Machine-learning estimates, not calculations

α-Al2O3 (R-3c), P on Al's site next to interstitial F by surrogate HSE -> binding energy (positive if they attract) (between neutral defects) 3.66 eV
rutile SnO2, Li_i-Fe_Sn by surrogate HSE (remark: shallow levels aren't counted) -> transition level above valence band (+2/+1) 0.54 eV
rhombohedral LaAlO3 (R-3c), C on O's site next to interstitial Cr by ML-estimated HSE (remark: shallow levels aren't counted) -> transition level below conduction band (+8/+6) 3.79 eV
monoclinic HfO2, Ta_Hf-Cd_Hf by ML-predicted HSE -> binding energy (positive if they attract) (Cd_Hf(-2) + Ta_Hf(-1) → Cd_Hf–Ta_Hf(-3)) -0.25 eV
monoclinic ZrO2 (P21/c), In on Zr's site next to interstitial C by ML-predicted HSE (remark: shallow levels aren't counted) -> transition level above valence band (-2/-3) 3.86 eV
rhombohedral LiTaO3 (R3c), migration of the Si interstitial, 4+ charge state by ML-r²SCAN -> migration barrier 2.1 eV
3C-SiC, Te_C-B_C by surrogate HSE (remark: shallow levels aren't counted) -> transition level above valence band (+2/+1) 0.09 eV
fluorite CeO2, H_i-Na_Ce by ML-predicted HSE -> binding energy (positive if they attract) (Na_Ce(0) + H_i(+1) → Na_Ce–H_i(+1)) 0.64 eV
rutile GeO2 (P42/mnm), migration of the Mn interstitial, 2+ charge state by surrogate r²SCAN -> migration barrier 0.49 eV
α-quartz SiO2 (P3221), F_i-S_O by ML-HSE -> binding energy (positive if they attract) (between neutral defects) 1.96 eV
zinc-blende GaAs (F-43m), migration of the Fe interstitial, 2+ charge state by ML-estimated HSE -> migration barrier 0.63 eV
A-La2O3, Mn_i-Ga_La by estimated HSE -> binding energy (positive if they attract) (Ga_La(0) + Mn_i(-1) → Ga_La–Mn_i(-1)) 1.07 eV
rock-salt MgO, H_i-La_Mg by surrogate HSE (remark: shallow levels aren't counted) -> transition level above valence band (+2/0) 4.2 eV
cubic InP (F-43m), Si_P-Sc_In by ML-HSE -> binding energy (positive if they attract) (Sc_In(0) + Si_P(-1) + h⁺ → Sc_In–Si_P(0)) 0.09 eV
orthorhombic Si2N2O (Cmc21), N-vacancy-assisted migration of N-site Se, 2+ charge state by ML-estimated HSE -> migration barrier 4.72 eV
wurtzite ZnO (P63mc), In_Zn-C_O by ML-estimated HSE -> binding energy (positive if they attract) (C_O(+2) + In_Zn(+1) → C_O–In_Zn(+3)) -0.74 eV
HfZrO4 (Pc), v_Hf-B_Zr, ordered alloy structure by estimated HSE (remark: shallow levels aren't counted) -> transition level above valence band (-3/-5) 2.16 eV
zinc-blende SiGe (F-43m), Mg on Ge's site next to Sr on Si's site, an ordered alloy by ML-estimated HSE -> binding energy (positive if they attract) (Mg_Ge(-2) + Sr_Si(0) → Mg_Ge–Sr_Si(-2)) 0.8 eV
SnO (P4/nmm), Br migration by the interstitial mechanism, tetragonal, charge -1 by ML-predicted r²SCAN -> migration barrier 0.27 eV
BN (F-43m), Re_B-Mo_B by ML-estimated HSE -> binding energy (positive if they attract) (Mo_B(-1) + Re_B(-1) → Mo_B–Re_B(-2)) 1.7 eV
wurtzite AlN (P63mc), migration of the O interstitial, 2+ charge state by estimated r²SCAN -> migration barrier 2.14 eV
Si-I, Ta_Si-N_Si by ML-HSE -> binding energy (positive if they attract) (between neutral defects) 1.98 eV
β-Ga2O3, Br_O-Al_Ga by ML-HSE -> binding energy (positive if they attract) (between neutral defects) -0.06 eV
hexagonal GaN, K_i-Mg_Ga by ML-HSE -> binding energy (positive if they attract) (Mg_Ga(-1) + K_i(+1) → Mg_Ga–K_i(0)) 0.67 eV